Output of a DFT surrogate for materials that may not exist (not calculations):

Calculations on Al on Si's site in BeSiAsP [I212121] with ML-r2SCAN with HSE06 band edges (remark: further charges may be stable) yield a transition level above valence band (0/-1) of 0.05 eV.
With ML-r2SCAN with HSE06 band edges, we obtain for fluorine incorporated on the oxygen sublattice in Na2YNpO6 [P21/c] (remark: further charges may be stable) a transition level above valence band (0/-1) of 3.13 eV.
With ML-HSE06, we obtain for boron incorporated on the silicon sublattice in Rb2Ca6Si4O15 [P2/c] (remark: further charges may be stable) a transition level above valence band (0/-1) of 1.35 eV.
Calculations on bromine incorporated on the oxygen sublattice in La2Pd2O5 [P42/m] with ML-DD-RSH-CAM (remark: further charges may be stable) yield a transition level above valence band (0/-1) of 2.78 eV.
With ML-HSE06, we obtain for magnesium incorporated on the zinc sublattice in ordered Cd0.5Zn0.5Te [Cm] (remark: further charges may be stable) a transition level above valence band (0/-1) of 2.13 eV.
With ML-HSE06, we obtain for nitrogen incorporated on the sulfur sublattice in CuZn2PS [P42/nmc] (remark: further charges may be stable) a transition level above valence band (0/-1) of 0.00 eV.
Calculations on nitrogen incorporated on the oxygen sublattice in BaIn2Ga4O10 [P21/c] with ML-HSE06 (remark: further charges may be stable) yield a transition level above valence band (0/-1) of 2.06 eV.
With ML-HSE06, we obtain for silicon incorporated on the phosphorus sublattice in ordered In0.5Ga0.5P [I-42d] (remark: further charges may be stable) a transition level above valence band (0/-1) of 0.23 eV.